Estimates for ideal, clean interfaces

tetragonal BaTiO3(110) deposited on tetragonal Na2HgO2(110) by estimated r2SCAN+rVV10 -> work of interfacial separation 0.77 J/m^2
cubic RbI(110) deposited on orthorhombic TlF3(101) by estimated r2SCAN+rVV10 -> work of interfacial separation 0.77 J/m^2
orthorhombic Hf3AlN(021) deposited on fcc Cu(110) by estimated r2SCAN+rVV10 -> work of interfacial separation 3.73 J/m^2
bcc Mo(110) deposited on cubic Co2MnSi(111) by estimated r2SCAN+rVV10 -> work of interfacial separation 4.82 J/m^2
L12 ScRh3(111) deposited on hcp Os(0001) by estimated r2SCAN+rVV10 -> work of interfacial separation 5.68 J/m^2
tetragonal Mo5Si3(110) deposited on orthorhombic CaCl2(010) by estimated r2SCAN+rVV10 (remark: this method failed a lab check: work of separation) -> work of interfacial separation 0.74 J/m^2
tetragonal MnGa(001) deposited on orthorhombic ScGe(001) by estimated r2SCAN+rVV10 -> work of interfacial separation 2.68 J/m^2
rhombohedral LaCuO2(01-12) deposited on monoclinic ZrSe3(101) by estimated r2SCAN+rVV10 -> work of interfacial separation 0.57 J/m^2
WC-type ZrTe(10-10) deposited on monoclinic Li3TaO4(001) by estimated r2SCAN+rVV10 (remark: this method failed a lab check: work of separation) -> work of interfacial separation 0.33 J/m^2
cubic Nb3Pt(110) deposited on cubic Pd16S7(110) by estimated r2SCAN+rVV10 -> work of interfacial separation 4.41 J/m^2
orthorhombic AlTaO4(010) deposited on tetragonal NiF2(110) by estimated r2SCAN+rVV10 -> work of interfacial separation 0.7 J/m^2
bcc Li(111) deposited on cubic TiC(100) by estimated r2SCAN+rVV10 -> work of interfacial separation 1.79 J/m^2